ML estimates for known or invented materials (not simulated directly):

Formula & Symmetry & Case & Method & Remark & Valence band maximum below the vacuum level [eV] \\
\hline
ZnGeTeO6 & P312 & (0001) surface, from the bulk band edges & ML-HSE & - & 8.66 \\
trigonal magnesium calcium nitride (MgCa$_2$N$_2$) & P$\bar{3}$m1 & (10$\bar{1}$1) face, from the bulk band edges & ML-r²SCAN & - & 2.56 \\
monoclinic HoBO3 & P2_1/m & (11-1) surface, from the bulk band edges & ML-HSE & 4f levels left out & 7.59 \\
MnAu2F8 & P21/c & (010) surface, from the bulk band edges & ML-HSE & - & 9.24 \\
orthorhombic LiCdVO$_4$ (lithium cadmium vanadate) & Cmcm & (100) face, from the bulk band edges & ML-HSE & - & 8.16 \\
trigonal Mn$_2$Nb$_3$SbF$_{24}$ (01$\bar{1}$1) surface & P$\bar{3}$ & from the bulk band edges & ML-HSE & - & 9.40 \\
triclinic SrZr(PO$_4$)$_2$ (010) surface & P$\bar{1}$ & from the bulk band edges & ML-HSE & - & 7.01 \\
Ba4YTaO8 & Cmmm & (101) surface, from the bulk band edges & ML-HSE & - & 4.52 \\
tetragonal Li$_2$SrSiO$_4$ (lithium strontium orthosilicate) & I$\bar{4}$2m & (001) face, from the bulk band edges & ML-r²SCAN & - & 4.78 \\
Y11W12SiO48 & P1 & (011) surface, from the bulk band edges & ML-r2SCAN+U & - & 5.26 \\
Na9NiBi3Se10 & P-1 & (010) surface, from the bulk band edges & ML-r2SCAN+rVV10 & - & 4.55 \\
rhombohedral BaPtH6 & R-3m & (41-50) surface, from the bulk band edges & ML-r²SCAN & - & 5.97 \\
CdCaSnS4 & P21/m & (001) surface, from the bulk band edges & ML-r2SCAN+rVV10 & - & 5.62 \\
orthorhombic LaAsF (100) surface & Cmce & from the bulk band edges & ML-HSE & - & 4.08 \\
orthorhombic Y$_4$N$_2$S$_3$ (110) surface & Pnnm & from the bulk band edges & ML-HSE & - & 5.40 \\
orthorhombic BaCaZnSbAs (010) surface & Cmc2$_1$ & from the bulk band edges & ML-HSE & - & 2.29 \\
SrB3H18N3 & I4122 & (001) surface, from the bulk band edges & ML-HSE & - & 7.65 \\
orthorhombic Sc$_2$SeS$_2$ (010) surface & Immm & from the bulk band edges & ML-r²SCAN & - & 5.90 \\
trigonal rubidium lanthanum magnesium bromide (RbLaMgBr$_6$) & P$\bar{3}$1c & (10$\bar{1}$2) face, from the bulk band edges & ML-HSE & - & 7.97 \\
orthorhombic Al$_2$SnO$_4$F$_2$ (011) surface & Pnma & from the bulk band edges & ML-r²SCAN & - & 8.67 \\
triclinic C$_{15}$H$_{16}$AlN$_3$O (11$\bar{1}$) surface & P$\bar{1}$ & from the bulk band edges & ML-HSE & - & 5.80 \\
HB2TaSe4 & P-42m & (100) surface, from the bulk band edges & ML-r2SCAN+rVV10 & - & 5.26 \\
triclinic barium strontium beryllium oxide (BaSrBeO$_3$) & P$\bar{1}$ & (001) face, from the bulk band edges & ML-HSE & - & 4.25 \\
tetragonal AgAlSe$_2$ (silver aluminium diselenide) & I$\bar{4}$2d & (001) face, from the bulk band edges & ML-HSE & - & 6.94 \\